Estimates, from a fitted model

For each compound: ML-estimated direct bandgap [eV]; ML-estimated relative permittivity
ZrNF | 3.60, 19
Gd2Cd9Te6Cl12 | 3.22, 12
Pb0.5Ca0.5Ti0.995Cu0.005O3 | 3.67, 400
YbBiO3 | 2.37, 30
Rb2PtCl4 | 3.44, 4.9
GaC | 2.95, 15
Zn3Ag2Si2S8 | 3.78, 9
Rb2AgBiBr4.12I1.88 | 2.45, 13
In4SiC4 | 1.61, 18
SrInCuSe3 | 2.00, 13
Ag0.6K0.4Br | 3.60, 8
Be6Pt | 1.02, 20
Mn3Sn2B4F22 | 5.96, 7.8
SbTe2O | 0.66, 53
Cs2Eu3Sn2S8 | 2.01, 10
Fe2.7451Cu0.0849O4 | 1.98, 23